Estimates from a network trained on simulations for real and hypothetical materials

Compound	Space group	Method	Average electron effective mass [m₀]
Zn3TeSe2	#44	ML-r²SCAN+rVV10	0.130
RaYAlSe4	P4/nbm	ML-r²SCAN+rVV10, without spin-orbit coupling, over all directions	0.45
Ba3SiS5	I4/mcm	ML-r²SCAN, without spin-orbit coupling, over all directions	0.97
CdNi2F6	C2	ML-r²SCAN+U	0.51
BaKGe2O6	#15	ML-DFT-r2SCAN	8.0
PbNaRb3O4	#14	ML-DFT-r2SCAN	0.50
KErP2O7·2H2O	#14	ML-DFT-r2SCAN	0.51
PdS2	Pnma	ML-DFT-r2SCAN	0.60
Rb4KCs2SbS12	#44	ML-r²SCAN+rVV10	1.57
BaIn4Ag12C4O21	P21	ML-DFT-r2SCAN	0.50
LuLa3BaSi3O13	#173	ML-DFT-r2SCAN	8.4
PdTlCl3	#12	ML-r²SCAN+rVV10	1.12